These calculated values have been blurred a little, so none is exact.

In the case of Zn in place of Al or Ga at the interface of Al0.5Ga0.5As on GaAs(001) (1.56×10¹⁴ per cm²), the bulk-to-interface segregation energy ΔE_seg (Al0.5Ga0.5As bulk reference) from approximate HSE06 hybrid DFT is -0.1 eV.
With approximate HSE06 hybrid DFT, the bulk-to-interface segregation energy ΔE_seg (GaSb bulk reference) for substitutional Al on the Ga site at the InAs/GaSb(001) interface (1.33×10¹⁴/cm²) is -0.02 eV.
What does approximate r2SCAN meta-GGA give for the bulk-to-interface segregation energy ΔE_seg (Si0.5Ge0.5 bulk reference) of interstitial Cl at the Si0.5Ge0.5/Ge(001) interface (1.55×10¹⁴/cm²) (remark: the alloy is an ordered stand-in)? about 0.02 eV.
Note on interstitial O at the Si0.5Ge0.5/Si(111) interface (0.65×10¹⁴/cm²) (remark: the alloy is an ordered stand-in): segregation energy from bulk Si with approximate r2SCAN meta-GGA is about -0.3 eV.
The approximate r2SCAN meta-GGA number for the bulk-to-interface segregation energy ΔE_seg (GaAs bulk reference) of substitutional Zn on the Al or Ga site at the AlAs/GaAs(001) heterointerface (1.56×10¹⁴/cm²) is about 0.03 eV.
For In substituting for Ge or Si at the Si0.5Ge0.5/Si(001) heterointerface (0.84×10¹⁴/cm²) (remark: the alloy is an ordered stand-in), approximate r2SCAN meta-GGA gives the segregation energy from bulk Si as -0.2 eV.
Q: What is the approximate r2SCAN meta-GGA bulk-to-interface segregation energy ΔE_seg (Al0.25Ga0.75As bulk reference) for substitutional Sb on the As site at the Al0.25Ga0.75As/GaAs(001) interface (1.56×10¹⁴/cm²)? A: -0.12 eV.
The approximate HSE06 hybrid DFT value of the bulk-to-interface segregation energy ΔE_seg (In0.5Ga0.5P bulk reference) for substitutional C on the As or P site at the In0.5Ga0.5P/GaAs(001) heterointerface (1.56×10¹⁴/cm²) is -0.2 eV.
In the approximate r2SCAN meta-GGA description of Mg in place of Ga or In at the interface of In0.25Ga0.75As on GaAs(001) (1.56×10¹⁴ per cm²), the bulk-to-interface segregation energy ΔE_seg (In0.25Ga0.75As bulk reference) is about 0.09 eV.
The bulk-to-interface segregation energy ΔE_seg (In0.25Ga0.75As bulk reference) that approximate r2SCAN meta-GGA assigns to substitutional Se on the As site at the In0.25Ga0.75As/GaAs(001) interface (1.56×10¹⁴/cm²) is 0.0 eV.
